La3MnSe6 (Cmc21) | ML-r2SCAN+rVV10 | rigidity modulus 14.7 GPa